Surrogate-model predictions for known or invented materials (not first-principles results).

ML-r2SCAN+U run on CdSiO3 (space group P1) finished: Young's modulus E = 106 GPa
ML-r²SCAN run on Zr12Ge5C8 (space group P-62m) finished: Young's modulus E = 279 GPa
ML-r²SCAN run on Y2FePdBi2 (space group I-42d) finished: Young's modulus E = 102 GPa
ML-r²SCAN run on Ba6Pa2NiB2Ir8 (space group R-3m) finished: Young's modulus E = 69 GPa
ML-r2SCAN+rVV10 run on Th3Cu2AgAsSe4 (space group P4/nmm) finished: Young's modulus E = 106 GPa
ML-r2SCAN+D4 run on K3AgNp2O9 (space group P-3m1) finished: Young's modulus E = 86 GPa
ML-r2SCAN+rVV10 run on Si2O2I (space group I4/mmm) finished: Young's modulus E = 48.7 GPa
ML-r²SCAN run on K2Ca2Sn3Ru5As4P4 (space group P1) finished: Young's modulus E = 75 GPa